{"formula": "TbMgNiB5O11", "sg": "No. 115", "xc": "ML-r²SCAN", "electronic dielectric permittivity ε_el (r2SCAN meta-GGA)": 3.4}
{"formula": "ZnBe2V2O8", "sg": "P-3", "xc": "ML-HSE", "high-frequency dielectric constant ε_∞": 3.7}
{"formula": "ordered Hf0.875Zr0.125O2", "sg": "No. 225", "xc": "ML-r²SCAN", "high-frequency dielectric constant ε_∞": 4.9}
{"formula": "barium terbium indium sulfide (Ba3TbInS6)", "sg": "No. 167", "xc": "ML-HSE", "high-frequency dielectric constant ε_∞": 5.2}
{"formula": "RaHgAs2O7", "sg": "No. 2", "xc": "ML-HSE", "high-frequency dielectric constant ε_∞": 3.3}
{"formula": "Sr2YBiPb2O11", "sg": "No. 14", "xc": "ML-HSE", "high-frequency dielectric constant ε_∞": 4.4}
{"formula": "Ra8In8O19", "sg": "Cm", "xc": "ML-r²SCAN", "high-frequency dielectric constant ε_∞": 4.4}
{"formula": "Al2B3As5O20", "sg": "F222", "xc": "ML-HSE", "high-frequency dielectric constant ε_∞": 2.6}
{"formula": "C10H14FN5O5", "sg": "No. 4", "xc": "ML-r²SCAN", "electronic dielectric permittivity ε_el (r2SCAN meta-GGA)": 2.6}
{"formula": "silver magnesium aluminum telluride (AgMgAlTe3)", "sg": "No. 8", "xc": "ML-HSEsol", "high-frequency dielectric constant ε_∞": 6.4}
{"formula": "Lu2Ti2Te7", "sg": "P2/c", "xc": "ML-r²SCAN", "electronic dielectric permittivity ε_el (r2SCAN meta-GGA)": 15}
{"formula": "Ba3Al2S6", "sg": "C2/c", "xc": "ML-HSE", "high-frequency dielectric constant ε_∞": 4.3}